Estimates, from a fitted model

Each compound, then its ML-estimated formation enthalpy [eV/atom]
Ta5Pb3 | 0.05
Pr₃Pt | -0.66
Br₂Pt | -0.32
Ta₃AsC | -0.62
Eu2Cd2P3Br10Cl | -1.28
Si₆EuPd₉Hg₂ | -0.64
Rb₂Pd₃Au₂F₁₆ | -1.65
RbCrS2 | -1.16
K2Ce2MoO7 | -2.91
Cd2CoP4 | -0.26
HgSePdCl | -0.49
Dy3Al5O12 | -3.66
RbSb₄N₇ | 0.25
TeBr | -0.25
YSn3P5 | -0.48
Ag₈HfS₆ | -0.43
thallic sulfide | -0.24
Sc₂Ti₂O₇ | -3.56
GdMn₅ | -0.12
LiBCl4 | -1.45
In₂Mo₂O₇ | -1.94
BaYb | -0.09
Yb₂YZn₂NiPb₂ | -0.54
Ti0.95H0.05N1.33 | -1.49